the interface between In (101) and SnO₂ (110) was studied in ML-r²SCAN+rVV10 with HSE06 band edges, where its ΦBn equals -0.5 eV.
Zn₆YKSe₈ [Pm-3] was studied in ML-HSE06, where its predicted bandgap equals 2.2 eV.
Within ML-HSE06, Ba vacancy in BaGe2 [P4332] (remark: further charges may be stable) is found to have a (1-/0) acceptor level above the valence band of 0.0 eV.
A H interstitial (Hᵢ) in SnInSe [R-3m] (in the growth that favours it most) was studied in ML-r²SCAN+rVV10 with HSE06 band edges (remark: further charges may be stable), where its formation energy with the Fermi level at midgap equals 1.4 eV.
the interface between Re (0001) and quartz-structured SiO₂ (0001) was studied in ML-r²SCAN+rVV10 with HSE06 band edges, where its ΦBn equals 2.7 eV.
Within ML-r2SCAN, a-Al₂O₃ with a largely disordered PbRu overlayer (remark: a learned potential made the glass; this method failed a lab check) is found to have a metal gate effective work function of 4.1 eV.
Pm-3m CuAu3(110) on Pnma SrY2O4(100), fit 3 was studied in ML-r²SCAN+rVV10 with HSE06 band edges (remark: this method failed a lab check), where its ΦBn equals 2.9 eV.
Within ML-r²SCAN+rVV10, a WN (10-10) [P-6m2]/Nd₂O₂S (0001) [P-3m1] stack (remark: this method failed a lab check) is found to have a work per unit area to separate the interface into two free surfaces of 1.2 J/m^2.
the NaI (110) [Fm-3m]/CdTe (110) [F-43m] heterojunction was studied in ML-r²SCAN+rVV10 with HSE06 band edges, where its valence band offset Ev(film) − Ev(substrate) equals -1.4 eV.
Within ML-r2SCAN, BaAlF5 [P212121] is found to have a Tr(κL)/3 of the isotopically pure material at 300 K (BTE, r2SCAN functional) of 1.6 W/m-K.
The (Al_Cu + Cu_Al) defect complex in AlCuAs₄ [P4₁] (charge: 0) was studied in ML-r2SCAN, where its total energy change on exchanging the positions of two nearby atoms equals 0.6 eV.
Within ML-r²SCAN+rVV10, a Co (0001) [P6₃/mmc]/LaBr₃ (10-10) [P6₃/m] stack (remark: this method failed a lab check) is found to have a work per unit area to separate the interface into two free surfaces of 0.5 J/m^2.